These calculated values have been blurred a little, so none is exact

## Ga2O3 (C2/m), Be migration by the vacancy mechanism, β-phase, on Ga's site, paired with a vacancy of Ga, charge -4
approximate r²SCAN results
remark: The guest and the vacancy have formal charges of one sign, so they may repel, and be kept together only by the definition
ΔEm ([0 0 1] direction): 1.84 eV

## SiC (F-43m), Sb migration by the interstitial mechanism, 3C, charge +3
approximate r²SCAN results
remark: r2SCAN's barrier changed by -0.59 eV from the smaller supercell to the larger, so it may not be converged in the cell's size; In r2SCAN a form with the displaced host atom further from the guest, or the host further rearranged, lies up to 0.5 eV below the lowest compact form
migration barrier in all three dimensions: 3.04 eV

## orthorhombic NiSi, interstitial oxygen (O_i) diffusion
approximate r²SCAN results
ΔEm ([0 1 0] direction): 0.02 eV

## corundum Al2O3, interstitial tungsten (W_i) diffusion, +2 charge state, unpaired electrons: 2
approximate r²SCAN results
remark: 1 of the search's elastic bands or relaxations gave no result, which could hide a lower path
ΔEm ([0 0 1] direction): 4.41 eV

## bixbyite In2O3, interstitial copper (Cu_i) diffusion, +2 charge state, unpaired electrons: 1
approximate r²SCAN results
migration barrier in all three dimensions: 0.22 eV

## wurtzite BeO, interstitial nitrogen (N_i) diffusion, -1 charge state
approximate r²SCAN results
migration barrier in all three dimensions: 2.11 eV

## monoclinic ZrO2, interstitial aluminum (Al_i) diffusion, +3 charge state
approximate HSE results
E_mig within the (1 0 0) plane: 2.38 eV

## rutile TiO2, interstitial molybdenum (Mo_i) diffusion, +6 charge state
approximate r²SCAN results
remark: r2SCAN's barrier changed by +0.97 eV from the smaller supercell to the larger, so it may not be converged in the cell's size
ΔEm ([1 -1 0] direction): 1.08 eV

## zinc-blende ZnTe, diffusion of zinc-site magnesium via zinc vacancies, -2 charge state
approximate r²SCAN results
migration barrier in all three dimensions: 0.96 eV

## hexagonal BN, interstitial chromium (Cr_i) diffusion, +1 charge state, unpaired electrons: 5
approximate HSE results
E_mig within the (0 0 1) plane: 0.03 eV

## garnet Al5Y3O12, interstitial copper (Cu_i) diffusion, +1 charge state
approximate r²SCAN results
migration barrier in all three dimensions: 0.32 eV

## zinc-blende GaAs, interstitial silicon (Si_i) diffusion, +2 charge state
approximate HSE results
migration barrier in all three dimensions: 1.06 eV

## ZnS (F-43m), O migration by the vacancy mechanism, zinc-blende, on S's site, paired with a vacancy of S, charge +2
approximate HSE results
migration barrier in all three dimensions: 1.94 eV